Machine-learning estimates for materials that may not exist (not simulated directly).

- 1L BiOI contacted by IrO2(110): ML-r²SCAN+rVV10 unrelaxed separation energy per unit area 0.7 J/m2
- 1L MoS2 contacted by ZrTe2: ML-r²SCAN+rVV10 unrelaxed separation energy per unit area 0.3 J/m2